orthorhombic ordered CdTe0.75S0.25 (space group Pmm2, no. 25), at 300 K
functional: ML-r2SCAN+rVV10
coherence contribution to lattice thermal conductivity in percent: 3

BaPr2CoS5 (space group I-4m2)
functional: ML-r2SCANh
remark: 4f levels left out
estimated Eg (direct): 2.1 eV